Machine-learning estimates, not calculations

rhodium(001) on a La-terminated lanthanum oxyorthosilicate (010) substrate; ML-predicted r2SCAN+rVV10 (remark: this method failed a lab check: a work of adhesion's change between two substrates); work of interfacial separation per unit area 1.29 J m-2